{"formula": "FeGe4", "sg": "Pnnm", "case": "Ge vacancy (v_{Ge}) diffusion, path: the easiest", "xc": "ML-r2SCAN on a learned potential's paths", "migration barrier [eV]": 0.5}
{"formula": "lithium orthoarsenate", "sg": "Pmn21", "case": "O vacancy (v_{O}) diffusion, ion charge: -2, path: the easiest", "xc": "ML-r2SCAN on a learned potential's paths", "migration barrier [eV]": 0.9}
{"formula": "GdMnO3", "sg": "Pnma", "case": "Gd migration by the vacancy mechanism, charge: 3, path: the easiest", "xc": "ML-r2SCAN+U on a learned potential's paths", "migration barrier [eV]": 3.2}
{"formula": "rocksalt beryllium monosulfide", "case": "Be vacancy (v_{Be}) diffusion, ion charge: 2, path: the easiest", "xc": "ML-r2SCAN on a learned potential's paths", "migration barrier [eV]": 1.0}
{"formula": "Mg4CuAgB2S8", "sg": "P-1", "case": "S_{i} migration, path: the easiest", "xc": "ML-HSE06 on a learned potential's paths", "migration barrier [eV]": 0.7}
{"formula": "SrLa2O4", "sg": "Pnma", "case": "O migration by the interstitial mechanism, charge: -2, path: the easiest", "xc": "ML-r2SCAN on a learned potential's paths", "migration barrier [eV]": 0.8}
{"formula": "Cu8SSe7", "sg": "F-43m", "case": "Cu_{i} migration, ion charge: 2, path: the easiest", "xc": "ML-HSE06 on a learned potential's paths", "migration barrier [eV]": 0.2}
{"formula": "MgAl2SnN4", "sg": "I-42m", "case": "N vacancy (v_{N}) diffusion, ion charge: -3, path: the easiest", "xc": "ML-r2SCAN on a learned potential's paths", "migration barrier [eV]": 1.9}
{"formula": "LaFe2B6", "sg": "Immm", "case": "B vacancy (v_{B}) diffusion, path: the easiest", "xc": "ML-r2SCAN on a learned potential's paths", "migration barrier [eV]": 1.6}
{"formula": "Cu2CdGeSe4", "sg": "I-42m", "case": "Cu migration by the vacancy mechanism, charge: 1, path: the easiest", "xc": "ML-HSE06 on a learned potential's paths", "migration barrier [eV]": 1.0}
{"formula": "iron hemiboride", "sg": "I4/mcm", "case": "Fe vacancy (v_{Fe}) diffusion, path: the easiest", "xc": "ML-r2SCAN on a learned potential's paths", "migration barrier [eV]": 1.3}
{"formula": "C7SiN8", "sg": "Fm-3m", "case": "N vacancy (v_{N}) diffusion, path: the easiest", "xc": "ML-r2SCAN on a learned potential's paths", "migration barrier [eV]": 1.2}